Surrogate-model predictions

ML-predicted DFT-HSE06 run on β-Si3N4, complex of a Cr interstitial and a Sn atom occupying a Si lattice site (remark: shallow levels aren't counted) finished: trap depth E_c − E_t (-2/-1) = 0.83 eV
estimated DFT-HSE06 run on 4H-SiC (P63mc), Mg on C's site next to Sc on Si's site (remark: shallow levels aren't counted) finished: trap depth E_c − E_t (+1/+2) = 2.62 eV